Machine-learning estimates, not calculations

compound & case & method & result \\
\hline
β-Si3N4 & Mg on the Si site beside substitutional La on the Si sublattice & ML-HSE06 & complex binding energy, La_Si(0) + Mg_Si(-1) → La_Si–Mg_Si(-1) 0.91 eV \\
monoclinic HfO2 & K interstitial and the Hf vacancy on neighbouring sites & surrogate HSE06 & binding energy (positive if they attract) (v_Hf(-1) + K_i(+1) → v_Hf–K_i(0)) 2.49 eV \\